# Output of a DFT surrogate for real and hypothetical materials

ZrRhCuGa in F-43m by ML-DFT-r2SCAN -> mean sound speed 1.9 km/s
BaAgAs in P-6m2 by ML-r2SCAN+rVV10 -> mean sound speed 2.5 km/s
La2AuSe in R-3m by ML-r2SCAN+rVV10 -> mean sound speed 2.0 km/s
LaRhN in P42/mmc by ML-DFT-r2SCAN -> mean sound speed 2.7 km/s
BiTa7O19 in P-6c2 by ML-DFT-r2SCAN -> mean sound speed 2.4 km/s
Pt3AuPd2 in P4/mmm by ML-DFT-r2SCAN -> mean sound speed 1.9 km/s
CaSr2Sn3 in P6/mmm by ML-DFT-r2SCAN -> mean sound speed 2.4 km/s
NiH15C13N8O3 in P-1 by ML-r2SCAN+rVV10 -> mean sound speed 2.3 km/s